formula, theory, remark, n-type barrier height [eV]
"cubic TmAu(111) deposited on cubic AlSb(100), lattice match 2", ML-r2SCAN+rVV10 with HSE06 band edges, this method failed a lab check; 4f levels left out, 0.87
tetragonal In(101) deposited on cubic MgAl2O4(110), ML-r2SCAN+rVV10 with HSE06 band edges, this method failed a lab check, 3.03